Throughout this document, values are a machine-learned model's estimates of what the named functional would produce, not calculations or measurements. Some random noise has been added.

We report the ML-predicted r2SCAN+rVV10 relaxed film-substrate work of separation for Rh(111)/X1 oxyorthosilicate-type La2SiO5(100) with H at an areal density of 13.3 nm^-2 between film and substrate (remark: this method failed a lab check: a work of adhesion's change between two substrates) as 1.12 J/m2.
Based on ML-predicted r2SCAN, the work of separation (relaxed separated slabs minus the joined interface, per unit area, with the impurity on its preferred side) for Ni(111) on rock salt-type VN(110) with 0.42 ML of F between them (remark: not checked against measurements) is estimated at 0.0 J/m².
For Sn(100) on TaN(10-11) (ε-TaN structure) with a sheet density of 1.2e15 Mg atoms per cm² between them (remark: not checked against measurements), the impurity-modified work of separation at the ML-predicted r2SCAN level of theory is 1.51 J/m².
For the interface between Pd(001) and Si3N4(0001) (β-silicon nitride structure) containing 0.90 ML of B (remark: this method failed its lab check), the ML-predicted r2SCAN+rVV10 work of adhesion (energy per area to part the interface into relaxed surfaces, leaving the impurity where the energy is lower) is about 2.8 J/m².
In the case of the interface between Nb(110) and tetragonal zirconia-type HfO2(101) containing Cl at an areal density of 4.5 nm^-2 (remark: not checked against measurements), the impurity-modified work of separation from ML-predicted r2SCAN is about 0.5 J/m2.
We consider an overlayer of TiAl(101) on Al-ended 211 MAX-type V2AlC(0001) with an amount of F equivalent to 0.14 ML at the buried interface (remark: this method has passed no lab check, and failed one on pairs that react), for which the ML-predicted r2SCAN+rVV10 relaxed interfacial work of separation is 2.4 J/m2.
